# Neural-network predictions (not first-principles results)

With ML-r²SCAN on a learned potential's paths, we obtain for hafnium diffusion via vacancies in Ba₂Sr₄Hf₃Zn₃Se₁₅ in P1 (ion charge: 1, path: the easiest) an Em of 1.58 eV.

Calculations on Bi(0001)/Ti-terminated Ti₅Si₃(101̄1) (Mn5Si3 structure) with ML-r²SCAN+rVV10 (remark: this method failed a lab check) yield a work of separation W_sep of 1.79 J/m².

With ML-DFT (r2SCAN), we obtain for HfPt3 on Ge(001) an energy per unit interface area of 0.97 J/m².

With ML-r²SCAN with HSE06's shift, we obtain for amorphous W₈₉Nb₉In₂ (at.%) (remark: a learned potential made the glass; this method failed a lab check) an estimated Tauc bandgap Eg of 2.96 eV.

With ML-BEEF-vdW, on RPBE's structures, we obtain for a (221)-oriented MnHfTi₄O₁₂ surface in Cmmm an OH adsorption energy (BEEF-vdW) of 0.85 eV.

With ML-PBEsol + spin-orbit coupling, we obtain for Hf2Ir in I4/mmm an electron-phonon resistivity at 300 K of 20.4 μΩ-cm.

Calculations on Eu₂Cr₉Co₂Ge₄O₂₆ in P1̄ with ML-r²SCAN+U and HSE06 yield a total (electronic + ionic) dielectric constant of 11.8.

With ML-r²SCAN+U, we obtain for CuCdO₂ in I4₁/a a shear modulus of 48.6 GPa.

Calculations on Ba₂Y₂₉GaSe₇S₄₀ in Immm with ML-r²SCAN+rVV10 yield an estimated energy band gap of 1.39 eV.

With ML-r²SCAN with HSE06 band edges, we obtain for interstitial Li in GaAl3O6 in R-3 (in the growth that favours it most) (remark: further charges may be stable) an E_form (EF at midgap) of 1.76 eV.

With ML-r²SCAN with HSE06 band edges, we obtain for a vacant germanium site in Ga₂GeSe in I4̄2d (remark: further charges may be stable) an acceptor ionization energy (0/-1) of 0.55 eV.

Calculations on a crystalline PtPdC₂ electrode on amorphous HfSiO₄ with ML-DFT (r2SCAN) (remark: a learned potential made the glass) yield an unrelaxed W_sep of 0.99 J/m².